Estimated by a model fitted to DFT

ML-HSE06 run on o-HfO2 (space group Pca2_1), In substitutional on Hf neighboring a Sc substitutional on Hf finished: complex binding energy (isolated defects minus complex) for In_Hf (q = -1) + Sc_Hf (q = -1) → (In_Hf–Sc_Hf) (q = -2) = -0.14 eV
estimated HSE06 run on rutile GeO2 (space group P4_2/mnm), Be substitutional on Ge neighboring a Mg substitutional on Ge finished: complex binding energy (isolated defects minus complex) for Be_Ge (q = -2) + Mg_Ge (q = -2) → (Be_Ge–Mg_Ge) (q = -4) = -1.5 eV